According to ML-HSE, RbBa₂Ta₃O₁₀ in P4/mmm has a clamped-ion dielectric permittivity ε(∞) of 3.87.

At the ML-HSE level, CuInBeO4 in P4mm shows a clamped-ion dielectric permittivity ε(∞) of 5.39.

At the ML-r²SCAN level, LiBaScTe₃ in Cmcm shows an electronic dielectric permittivity εel (r2SCAN meta-GGA) of 7.79.

At the ML-r2SCAN0 level, Rb3ReO5 in P-421m shows a clamped-ion dielectric permittivity ε(∞) of 2.59.

According to ML-r2SCAN+U and HSE06, K₃HSe₂O₈ in C2/c has a clamped-ion dielectric permittivity ε(∞) of 2.39.

According to ML-HSE, Mg₃Al₃GaSnS₄ in Pnma has a clamped-ion dielectric permittivity ε(∞) of 8.5.

According to ML-HSE06, on the structure from r2SCAN+rVV10, HfMgS₃ in R3c has an ε∞ (HSE06) of 6.60.

At the ML-r²SCAN level, Pb₄MgS₅ in R3̄m shows a clamped-ion dielectric permittivity ε(∞) of 11.1.

At the ML-r²SCAN level, Sr₅Sn₅F₂₄ in P4mm shows a clamped-ion dielectric permittivity ε(∞) of 2.42.

According to ML-r²SCAN, TlCu₅B₂O₁₀ in C2/m has a clamped-ion dielectric permittivity ε(∞) of 7.06.

According to ML-r²SCAN, CuBe₂AlS₄ in Pc has an electronic dielectric permittivity εel (r2SCAN meta-GGA) of 5.50.

At the ML-HSE06, on the structure from r2SCAN+U level, AlV₂Ni₆O₁₄ in Pna2₁ shows an ε∞ (HSE06) of 5.69.

At the ML-r²SCAN level, CaSeO4 in Cm shows an electronic dielectric permittivity εel (r2SCAN meta-GGA) of 2.63.

According to ML-r2SCAN+U and HSE06, Zn4CrWO6F9 in P1 has a clamped-ion dielectric permittivity ε(∞) of 2.81.

According to ML-r2SCANh, ScAgTe2 in P-421m has a clamped-ion dielectric permittivity ε(∞) of 11.4.

According to ML-r2SCAN and r2SCAN+rVV10, KCeTe₄ in P4/nbm has a clamped-ion dielectric permittivity ε(∞) of 8.5.

At the ML-r²SCAN level, Na₂ZnSiSe₄ in I4̄2m shows an electronic dielectric permittivity εel (r2SCAN meta-GGA) of 5.37.

At the ML-r2SCANh level, YPaSe4 in R-3m shows a clamped-ion dielectric permittivity ε(∞) of 8.5.

At the ML-r²SCAN level, Al₃CuSi₃O₁₁ in I4/m shows an electronic dielectric permittivity εel (r2SCAN meta-GGA) of 2.61.

At the ML-HSE level, Ca2Ru3O8 in C2/m shows a clamped-ion dielectric permittivity ε(∞) of 5.45.

At the ML-r²SCAN level, ordered Mg₀.₂₅Cd₀.₂₅Zn₀.₅Se in I4̄ shows an electronic dielectric permittivity εel (r2SCAN meta-GGA) of 5.77.

According to ML-r²SCAN, Na6TaWS9 in Pbca has an electronic dielectric permittivity εel (r2SCAN meta-GGA) of 4.22.

According to ML-r²SCAN, NaTaO₃ in Cmcm has a clamped-ion dielectric permittivity ε(∞) of 4.49.

At the ML-HSE level, LiP₃H₂ in P6₁22 shows a clamped-ion dielectric permittivity ε(∞) of 5.05.

At the ML-HSE06, on the structure from r2SCAN level, Ba2GdRuO6 in Fm-3m shows an ε∞ (HSE06) of 5.09.

According to ML-HSE, CaV3O7 in Pnma has a clamped-ion dielectric permittivity ε(∞) of 3.46.

At the ML-HSE06, on the structure from r2SCANh level, BaSbAsO6 in P312 shows an ε∞ (HSE06) of 3.13.

At the ML-PBEsol+U level, BaVO₃Br in Pnma shows a clamped-ion dielectric permittivity ε(∞) of 4.24.

According to ML-PBEsol+U, PbPt₂O₆ in Pbcn has a clamped-ion dielectric permittivity ε(∞) of 11.9.

At the ML-r²SCAN level, C10H20N2O3 in P1 shows an electronic dielectric permittivity εel (r2SCAN meta-GGA) of 2.38.

According to ML-r2SCAN and r2SCAN+rVV10, Na₄BaI₆ in P4/mnc has a clamped-ion dielectric permittivity ε(∞) of 3.45.

According to ML-HSE, NaLiCa2Bi2 in Pnma has a clamped-ion dielectric permittivity ε(∞) of 9.6.